Formula; Space group; Theory; Energy separation ΔE to the next valence band [eV]
B2 Ge2 O7; C2/m; ML-r2SCAN; 0.135
Al1 Co1 Mn1 Ta1; F-43m; ML-r2SCAN; 0.000
K2 Na2 O4 Th1; P-1; ML-r2SCAN; 0.086
Ba1 K2 Nb2 O7; I4/mmm; ML-r2SCAN; 0.001
In3 Li2 Sb1 Si2; Imm2; ML-r2SCAN; 0.083
Cd1 Cs2 H5 Rb1; I4/mcm; ML-r2SCAN; 0.878
Ga1 K3 O8 V2; C2; ML-r2SCAN; 0.014
Cd2 O12 Pt1 Ru1 Se2; P-31c; ML-r2SCAN+rVV10; 0.216
HgO; P21/c; ML-r2SCAN; 0.053
Cl2 Sr1; P63/mmc; ML-r2SCAN; 0.489
C15H20I2NRh; P21/m; ML-r2SCAN+rVV10; 0.003
Cl10 Cs4 Ir2 O5 S3 Y4; I4mm; ML-r2SCAN+rVV10; 0.053